Estimates for ideal, clean interfaces

We ran ML-estimated r2SCAN+rVV10 on the cubic ThGe (100)/trigonal SrMg2N2 (0001) interface (remark: this method failed a lab check: work of separation) and found that its work of separation per unit area is 1.4 J m-2.
We ran ML-estimated r2SCAN+rVV10 on the hexagonal BaAg5 (11-21)/rhombohedral Mo3Te4 (10-11) interface and found that its work of separation per unit area is 1.4 J m-2.
When the cubic tetrairon nitride (100)/hexagonal LaCu2 (0001) interface is calculated with ML-estimated r2SCAN+rVV10, the work of separation per unit area is 3.5 J m-2.
We ran ML-estimated r2SCAN+rVV10 on the cubic scandium trialuminide (111)/monoclinic molybdenum dioxide (100) interface and found that its work of separation per unit area is 2.2 J m-2.
When the cubic sodium sulfide (110)/monoclinic hafnium triselenide (001) interface is calculated with ML-estimated r2SCAN+rVV10, the work of separation per unit area is 0.3 J m-2.
We ran ML-estimated r2SCAN+rVV10 on the cubic TbHg (111)/tetragonal pentavanadium trisilicide (101) interface and found that its work of separation per unit area is 3.2 J m-2.
We ran ML-estimated r2SCAN+rVV10 on the tetragonal Pd4Se (001)/orthorhombic GeAsSe (001) interface (remark: this method failed a lab check: work of separation) and found that its work of separation per unit area is 1.7 J m-2.
When Immm Ti3B4(001) on Fm-3m Ag(100) is calculated with ML-estimated r2SCAN+rVV10, the work of separation per unit area is 2.4 J m-2.
We ran ML-estimated r2SCAN+rVV10 on the tetragonal iron platinum (101)/orthorhombic Pd2B (010) interface and found that its work of separation per unit area is 3.2 J m-2.
When the hexagonal pentatitanium trisilicide (0001)/cubic actinium dihydride (111) interface is calculated with ML-estimated r2SCAN+rVV10, the work of separation per unit area is 2.4 J m-2.
We ran ML-estimated r2SCAN+rVV10 on the tetragonal NbPd3 (101)/orthorhombic tantalum monoboride (010) interface and found that its work of separation per unit area is 5.4 J m-2.
We ran ML-estimated r2SCAN+rVV10 on the cubic calcium pyrotantalate (100)/orthorhombic zirconia (100) interface and found that its work of separation per unit area is 1.8 J m-2.
We ran ML-estimated r2SCAN+rVV10 on P6/mmm ZrB2(11-20) on Fm-3m NaI(110) (remark: this method failed a lab check: work of separation) and found that its work of separation per unit area is 0.8 J m-2.
When the tetragonal barium titanate (100)/orthorhombic PdP2O6 (210) interface is calculated with ML-estimated r2SCAN+rVV10, the work of separation per unit area is 1 J m-2.
When Cmcm Pd3Te2(010) on Pm-3m ZrIr3(100) is calculated with ML-estimated r2SCAN+rVV10, the work of separation per unit area is 3.4 J m-2.
When the tetragonal Ta4N5 (100)/rhombohedral Ti5Al2C3 (0001) interface is calculated with ML-estimated r2SCAN+rVV10, the work of separation per unit area is 4.3 J m-2.
When the rhombohedral yttrium iodide (0001)/rhombohedral Bi2Te2Se (0001) interface is calculated with ML-estimated r2SCAN+rVV10, the work of separation per unit area is 0.2 J m-2.
When the cubic cuprous oxide (111)/orthorhombic lanthanum yttrium oxide (110) interface is calculated with ML-estimated r2SCAN+rVV10, the work of separation per unit area is 1.4 J m-2.
When the cubic potassium (100)/cubic zirconia (110) interface is calculated with ML-estimated r2SCAN+rVV10 (remark: this method failed a lab check: work of separation), the work of separation per unit area is 0.5 J m-2.
We ran ML-estimated r2SCAN+rVV10 on the cubic scandium trialuminide (110)/cubic yttrium dititanate (110) interface (remark: this method failed a lab check: work of separation) and found that its work of separation per unit area is 1.4 J m-2.
When the orthorhombic SRO (100)/cubic calcium (110) interface is calculated with ML-estimated r2SCAN+rVV10, the work of separation per unit area is 3.6 J m-2.
We ran ML-estimated r2SCAN+rVV10 on the cubic rubidium oxide (110)/trigonal silica (01-11) interface and found that its work of separation per unit area is 1.8 J m-2.
When the hexagonal hafnium diboride (10-11)/cubic ruthenium aluminide (110) interface is calculated with ML-estimated r2SCAN+rVV10, the work of separation per unit area is 4.7 J m-2.
We ran ML-estimated r2SCAN+rVV10 on the hexagonal trititanium aluminide (10-10)/cubic nickel monoaluminide (111) interface and found that its work of separation per unit area is 4.1 J m-2.
When the trigonal silica (10-11)/orthorhombic magnesium niobate (010) interface is calculated with ML-estimated r2SCAN+rVV10, the work of separation per unit area is 2.3 J m-2.
We ran ML-estimated r2SCAN+rVV10 on C2/m Ta2Te3(20-1) on F-43m GaAs(110) (remark: this method failed a lab check: work of separation) and found that its work of separation per unit area is 0.3 J m-2.
When the cubic cadmium oxide (100)/cubic indium antimonide (100) interface is calculated with ML-estimated r2SCAN+rVV10, the work of separation per unit area is 0.8 J m-2.
When the cubic gallium arsenide (100)/cubic sodium sulfide (111) interface is calculated with ML-estimated r2SCAN+rVV10, the work of separation per unit area is 0.6 J m-2.
When the tetragonal dimolybdenum nitride (001)/cubic YNiSb (110) interface is calculated with ML-estimated r2SCAN+rVV10 (remark: this method failed a lab check: work of separation), the work of separation per unit area is 2.4 J m-2.
When the tetragonal platinum manganese (101)/rhombohedral HgIn (01-12) interface is calculated with ML-estimated r2SCAN+rVV10, the work of separation per unit area is 2.1 J m-2.
When the monoclinic scandium tantalate (110)/rhombohedral RbLuSe2 (10-14) interface is calculated with ML-estimated r2SCAN+rVV10, the work of separation per unit area is 0.6 J m-2.
We ran ML-estimated r2SCAN+rVV10 on Fm-3m Co2FeAl(111) on P-3m1 MgBe2N2(0001) (remark: this method failed a lab check: work of separation) and found that its work of separation per unit area is 1.3 J m-2.